Machine-learning estimates, not calculations

We ran ML-estimated HSE06 on the Sb-Sn pair (Sb(Al)–Sn(Al)) in rhombohedral lanthanum aluminium oxide [R-3c] and found that its association energy (Sb(Al)^•• + Sn(Al)^• -> (Sb(Al)-Sn(Al))^•••, > 0 is attractive) is -0.24 eV. When the Cl-Li pair (Cl(N)–Li(i)) in aluminium nitride is calculated with surrogate HSE06, the association energy (neutral defects, > 0 is attractive) is 1.05 eV. When diffusion of interstitial Pd in orthorhombic disilicon dinitride oxide [Cmc21] (+2 charge state) is calculated with ML-estimated HSE06, the migration barrier is 0.54 eV. We ran ML-HSE06 on Fe migration by the interstitial mechanism in SnO [P4/nmm] (tetragonal, charge +3) and found that its migration barrier is 0.74 eV. When the Ta-Li pair (Ta(Ga)–Li(i)) in gallium mononitride is calculated with ML-HSE06, the association energy (neutral defects, > 0 is attractive) is 0.28 eV. When the Ga-vacancy pair (Ga(P)–V(P)) in indium monophosphide is calculated with ML-estimated HSE06 (remark: shallow levels aren't counted), the (3+/2+) thermodynamic transition level above the valence band edge is 0.04 eV. When the P-W pair (P(Hf)–W(Hf)) in monoclinic hafnium(IV) oxide [P21/c] is calculated with estimated HSE06, the association energy (P(Hf)^• + W(Hf)^•• -> (P(Hf)-W(Hf))^•••, > 0 is attractive) is 0.39 eV. We ran surrogate HSE06 on Ga on Si's site next to Zn on Si's site in HfSiO4 [I41/amd] (remark: shallow levels aren't counted) and found that its (2+/1+) thermodynamic transition level above the valence band edge is 0.13 eV. We ran ML-estimated HSE06 on the Bi-O pair (Bi(Si)–O(Si)) in 4H-carborundum (remark: shallow levels aren't counted) and found that its (3+/2+) thermodynamic transition level above the valence band edge is 0.03 eV. When the F-Sb pair (F(O)–Sb(La)) in hexagonal lanthanum sesquioxide [P-3m1] is calculated with surrogate HSE06, the association energy (F(O)′ + Sb(La)′′ -> (F(O)-Sb(La))′′′, > 0 is attractive) is 0.93 eV. We ran ML-predicted r²SCAN on diffusion of interstitial W in rutile tin(IV) oxide [P42/mnm] (+2 charge state) and found that its migration barrier is 1.38 eV. We ran ML-HSE06 on the La-S pair (La(Sr)–S(O)) in tetragonal strontium titanium trioxide [I4/mcm] (remark: shallow levels aren't counted) and found that its (3+/1+) thermodynamic transition level above the valence band edge is 1.51 eV. When diffusion of interstitial Au in rhombohedral yttrium oxide fluoride [R-3m] (+3 charge state) is calculated with estimated r²SCAN, the migration barrier is 2.05 eV. When Ge on Zr's site next to a vacancy of Zr in ZrSiO4 [I41/amd] is calculated with estimated HSE06 (remark: shallow levels aren't counted), the (0/2-) thermodynamic transition level above the valence band edge is 1.61 eV. When the Ga-O pair (Ga(N)–O(i)) in beta-trisilicon tetranitride is calculated with ML-estimated HSE06, the association energy (Ga(N)^× + O(i)′′ -> (Ga(N)-O(i))′′, > 0 is attractive) is 1.31 eV. When the Cl-Cr pair (Cl(Ge)–Cr(i)) in germanium is calculated with ML-estimated HSE06, the association energy (Cl(Ge)′ + Cr(i)^× -> (Cl(Ge)-Cr(i))′, > 0 is attractive) is 1.78 eV.